Machine-learning estimates, not calculations

alpha-GaN, substitutional sodium impurity at the gallium site neighboring a substitutional bromine impurity at the nitrogen site | surrogate HSE06 hybrid DFT | association energy (Br_N^•• + Na_Ga^× ⇌ (Br_N-Na_Ga)^••, positive = bound): 1.3 eV
monoclinic HfO2, interstitial manganese neighboring a substitutional fluorine impurity at the oxygen site | ML-predicted HSE06 hybrid DFT | association energy (F_O^• + Mn_i′ ⇌ (F_O-Mn_i)^×, positive = bound): 0.55 eV
alpha-quartz SiO2, interstitial potassium neighboring interstitial beryllium | surrogate HSE06 hybrid DFT | association energy (Be_i^× + K_i^• ⇌ (Be_i-K_i)^•, positive = bound): 0.91 eV
4H-SiC (space group P63mc), substitutional oxygen impurity at the carbon site neighboring a substitutional fluorine impurity at the carbon site | surrogate HSE06 hybrid DFT | association energy (Fermi level at the conduction band minimum, positive = bound): 1.72 eV
β-Ga2O3 (space group C2/m), C on O's site next to Sr on Ga's site | surrogate HSE06 hybrid DFT | association energy (C_O^•••• + Sr_Ga′ ⇌ (C_O-Sr_Ga)^•••, positive = bound): 1.72 eV
monoclinic ordered Hf0.5Zr0.5O2 (space group Pc), interstitial carbon neighboring a substitutional nitrogen impurity at the oxygen site, ordered alloy phase | surrogate HSE06 hybrid DFT | association energy (N_O′ + C_i′′ ⇌ (N_O-C_i)′′′, positive = bound): -0.07 eV
theta-Al2O3 (space group C2/m), P on Al's site next to interstitial Al | ML-estimated HSE06 hybrid DFT | association energy (P_Al^× + Al_i^••• ⇌ (P_Al-Al_i)^•••, positive = bound): 1.77 eV